compound & symmetry & case & functional & remark & result \\
\hline
Tl in Ru at 400 K & - & - & ML-r2SCAN & - & grain boundary segregation free energy -0.99 eV \\
TiAu$_2$Zn$_2$ & I4/mmm & - & ML-r2SCAN & - & Drude plasma energy ħΩ_p 5.11 eV \\
a-Si$_{34.2}$Ga$_{4.7}$O$_{32.4}$N$_{28.7}$ & - & - & ML-r²SCAN with HSE06's shift & a learned potential made the glass; this method failed a lab check & estimated Tauc gap energy E$_T$ 4.76 eV \\
Lu$_3$Be/a-ZrO$_2$ & - & - & ML-r2SCAN & a learned potential made the glass; this method failed a lab check & effective work function 3.59 eV \\
Hf$_4$RhGa & C2 & - & ML-r2SCAN & - & B$_0$ 136 GPa \\
SrLaYScO$_5$Cl & Pcca & - & ML-PBE0 & - & low-frequency dielectric constant 20.8 \\
Li$_2$Ta$_2$CdHg$_2$TeS$_8$ & C2/c & - & ML-r²SCAN and r²SCAN+rVV10 & - & low-frequency dielectric constant 10.1 \\
Y4Cr2Ga2Ag3Pt2 & P21/m & (10-1) surface & ML-BEEF-vdW, on RPBE's structures & - & H adsorption energy (BEEF-vdW) -0.53 eV \\
Lu(IO$_3$)$_3$ & R$\bar{3}$ & - & ML-r²SCAN+rVV10 & - & B$_0$ 33.5 GPa \\
BaSn0.25Ti0.75O3/Sr0.5Pb0.5Zr0.25Sn0.75O3 on LSAT(001) & - & - & an ML model of a dielectric-dependent hybrid with spin–orbit coupling & this method failed a lab check & electron barrier from BaSn$_{0.25}$Ti$_{0.75}$O$_3$ into Sr$_{0.5}$Pb$_{0.5}$Zr$_{0.25}$Sn$_{0.75}$O$_3$ 1.35 eV \\
PbTiO$_3$/KNbO$_3$ on a (001) Sr$_{0.5}$Pb$_{0.5}$SnO$_3$ substrate & - & - & an ML model of a dielectric-dependent hybrid with spin–orbit coupling & this method failed a lab check & hole barrier from PbTiO$_3$ into KNbO$_3$ 0.79 eV \\
Sr$_2$MnO$_3$F & P4/nmm & - & ML-r²SCAN+U & - & m$_h$ 1.57 m_0 \\
amorphous germanium-silicon-tellurium-selenium (31 at.% Ge, 14 at.% Si, 24 at.% Te and 31 at.% Se) & - & - & ML-r²SCAN+D3 & a learned potential made the glass & ΔE$_f$ -0.09 eV atom⁻¹ \\
amorphous Sb42S7Te37Se14 & - & - & ML-r²SCAN with HSE06's shift & a learned potential made the glass; this method failed a lab check & estimated Tauc gap energy E$_T$ 0.79 eV \\
NaTaO$_3$/KTaO$_3$ on a (001) KNbO$_3$ substrate & - & - & an ML model of a dielectric-dependent hybrid with spin–orbit coupling & this method failed a lab check & electron barrier from NaTaO$_3$ into KTaO$_3$ -0.32 eV \\
Gd6TcO12 & P3m1 & (11-20) surface, from the bulk band edges & ML-r2SCAN & - & ionization energy 3.31 eV \\
trigonal MgI$_2$(0001)/rhombohedral RbYS$_2$(10$\bar{1}$4) junction & - & - & ML-r²SCAN+rVV10 & this method failed a lab check & ideal work of separation 0.23 J m⁻² \\
B20 PdGa(100)/fcc Rh(100) junction, lattice match 2 & - & - & ML-r²SCAN+rVV10 & this method failed a lab check & ideal work of separation 3.81 J m⁻² \\
lanthanum tungsten nitride (LaWN$_3$) & P4mm & neutral N vacancy defect (Vac$_{\mathrm{N}}$), nitrogen-rich environment & ML-r2SCAN & - & defect formation energy 1.10 eV \\
Cs$_3$K$_8$Zn$_2$InBi$_6$ & Ibam & - & ML-r²SCAN+rVV10 & - & formation enthalpy -0.50 eV atom⁻¹ \\
a-IGZO (Zn:Ga:In = 56:24:20) & - & - & ML-r2SCAN & a learned potential made the glass & low-frequency dielectric constant 13.2 \\
NaAu2S2 & I41/amd & - & ML-r²SCAN+rVV10 & - & direction-averaged coefficient of linear thermal expansion (CLTE) at 300 K 16.8 ppm/K \\
ZrV$_{15}$P$_{64}$(10$\bar{1}$1) surface & P6/mmm & - & ML-r2SCAN & - & workfunction 4.96 eV \\
ScSn$_3$(0001) surface & R$\bar{3}$m & - & ML-r2SCAN & - & workfunction 4.18 eV \\